Surrogate-model predictions

According to ML-estimated HSE06 hybrid DFT, a lithium–tellurium defect pair (Li_B–Te_As) in cubic BAs (remark: shallow levels aren't counted) has a transition level above valence band (0/-1) of 0.49 eV.
According to ML-predicted HSE06 hybrid DFT, a rhenium–titanium defect pair (Re_Cu–Ti_Cu) in Cu2O (#224) (remark: shallow levels aren't counted) has a transition level above valence band (+2/+1) of 1 eV.
At the estimated HSE06 hybrid DFT level, a carbon–yttrium defect pair (C_O–Y_Ga) in beta-Ga2O3 (remark: shallow levels aren't counted) shows a transition level above valence band (+2/+1) of 2.43 eV.
At the ML-HSE06 hybrid DFT level, a carbon–nickel defect pair (C_i–Ni_i) in monoclinic ZrO2 (#14) (remark: shallow levels aren't counted) shows a transition level above valence band (+1/0) of 3.03 eV.
At the surrogate HSE06 hybrid DFT level, substitutional beryllium paired with vanadium at an interstitial site in C (#227) (remark: shallow levels aren't counted) shows a transition level above valence band (+1/0) of 2.44 eV.
At the ML-estimated HSE06 hybrid DFT level, Al on Ga's site next to Na on Ga's site in zinc-blende GaAs (F-43m) (remark: shallow levels aren't counted) shows a transition level above valence band (-1/-2) of 0.35 eV.
At the surrogate HSE06 hybrid DFT level, Al on La's site next to P on La's site in hexagonal La2O3 (P-3m1) (remark: shallow levels aren't counted) shows a transition level above valence band (+3/+2) of 0.51 eV.
According to ML-HSE06 hybrid DFT, a hafnium–silicon defect pair (Hf_Zn–Si_S) in zincblende ZnS (#216) (remark: shallow levels aren't counted) has a transition level above valence band (0/-1) of 3.36 eV.
At the ML-predicted HSE06 hybrid DFT level, a gallium–chromium defect pair (Ga_C–Cr_i) in 4H-SiC (remark: shallow levels aren't counted) shows a transition level above valence band (0/-1) of 3.07 eV.
According to surrogate HSE06 hybrid DFT, a tungsten–fluorine defect pair (W_Ga–F_i) in hexagonal GaN (remark: shallow levels aren't counted) has a transition level above valence band (+1/0) of 2.34 eV.
At the ML-HSE06 hybrid DFT level, a carbon–sodium defect pair (C_O–Na_Al) in corundum (Al2O3) (remark: shallow levels aren't counted) shows a transition level above valence band (+2/+1) of 2.33 eV.
At the ML-HSE06 hybrid DFT level, a carbon–gallium defect pair (C_O–Ga_Ti) in rutile (TiO2) (remark: shallow levels aren't counted) shows a transition level above valence band (+5/+3) of 2.09 eV.
According to ML-estimated HSE06 hybrid DFT, an arsenic–fluorine defect pair (As_O–F_O) in α-quartz SiO2 (#154) (remark: shallow levels aren't counted) has a transition level above valence band (+1/0) of 2.19 eV.
At the ML-predicted HSE06 hybrid DFT level, an iron–niobium defect pair (Fe_Hf–Nb_Hf) in ferroelectric orthorhombic HfO2 (remark: shallow levels aren't counted) shows a transition level above valence band (-3/-4) of 5.85 eV.
According to surrogate HSE06 hybrid DFT, a scandium–yttrium defect pair (Sc_Hf–Y_Hf) in HfZrO4 (#7) (an ordered alloy) (remark: shallow levels aren't counted) has a transition level above valence band (+2/+1) of 0.42 eV.
According to ML-HSE06 hybrid DFT, a chlorine–niobium defect pair (Cl_O–Nb_Zn) in wurtzite ZnO (#186) (remark: shallow levels aren't counted) has a transition level above valence band (+3/+2) of 1.48 eV.
At the ML-predicted HSE06 hybrid DFT level, Zr on Sc's site next to interstitial vanadium (V, which isn't a vacancy) in cubic Sc2O3 (Ia-3) (remark: shallow levels aren't counted) shows a transition level above valence band (+2/+1) of 4.24 eV.
At the estimated HSE06 hybrid DFT level, B on Mo's site next to interstitial F in 2H-MoS2 (P63/mmc) (remark: shallow levels aren't counted) shows a transition level above valence band (-2/-3) of 1.2 eV.
According to estimated HSE06 hybrid DFT, a vacancy–vacancy defect pair (V_N–V_O) in Si2N2O (#36) (remark: shallow levels aren't counted) has a transition level above valence band (+1/0) of 2.77 eV.
At the ML-predicted HSE06 hybrid DFT level, an arsenic–carbon defect pair (As_Cd–C_i) in zincblende CdTe (#216) (remark: shallow levels aren't counted) shows a transition level above valence band (+1/-1) of 1.12 eV.
According to surrogate HSE06 hybrid DFT, a titanium–vacancy defect pair (Ti_B–V_B) in h-BN (#194) (remark: shallow levels aren't counted) has a transition level above valence band (+1/0) of 0.95 eV.
At the ML-HSE06 hybrid DFT level, a chlorine–nickel defect pair (Cl_O–Ni_i) in rutile SnO2 (remark: shallow levels aren't counted) shows a transition level above valence band (+2/+1) of 2.06 eV.
According to ML-predicted HSE06 hybrid DFT, an iron–lithium defect pair (Fe_i–Li_i) in Si-I (remark: shallow levels aren't counted) has a transition level above valence band (+2/+1) of 0.31 eV.
According to estimated HSE06 hybrid DFT, an antimony–cobalt defect pair (Sb_Ge–Co_i) in diamond-cubic Ge (#227) (remark: shallow levels aren't counted) has a transition level above valence band (+2/0) of 0.65 eV.
At the ML-HSE06 hybrid DFT level, a magnesium–manganese defect pair (Mg_Al–Mn_Al) in wurtzite AlN (#186) (remark: shallow levels aren't counted) shows a transition level above valence band (0/-1) of 1.84 eV.
According to ML-HSE06 hybrid DFT, Mg on Ge's site next to P on Si's site in zinc-blende SiGe (F-43m) (an ordered alloy) (remark: shallow levels aren't counted) has a transition level above valence band (+1/-1) of 0.04 eV.
At the ML-HSE06 hybrid DFT level, a hafnium–nitrogen defect pair (Hf_Al–N_As) in zincblende AlAs (remark: shallow levels aren't counted) shows a transition level above valence band (0/-1) of 1.96 eV.
At the surrogate HSE06 hybrid DFT level, a nitrogen–sodium defect pair (N_O–Na_Ge) in alpha-quartz GeO2 (remark: shallow levels aren't counted) shows a transition level above valence band (+3/+2) of 1.01 eV.
At the ML-estimated HSE06 hybrid DFT level, Mo on In's site next to interstitial Mn in bixbyite In2O3 (Ia-3) (remark: shallow levels aren't counted) shows a transition level above valence band (+5/+4) of 0.8 eV.
At the estimated HSE06 hybrid DFT level, interstitial C next to interstitial O in ZrSiO4 (I41/amd) (remark: shallow levels aren't counted) shows a transition level above valence band (-2/-4) of 5.48 eV.
At the ML-estimated HSE06 hybrid DFT level, a lithium–titanium defect pair (Li_Si–Ti_Si) in β-Si3N4 (#176) (remark: shallow levels aren't counted) shows a transition level above valence band (0/-1) of 0.82 eV.
According to ML-predicted HSE06 hybrid DFT, C on In's site next to interstitial Fe in zinc-blende InP (F-43m) (remark: shallow levels aren't counted) has a transition level above valence band (0/-1) of 1.2 eV.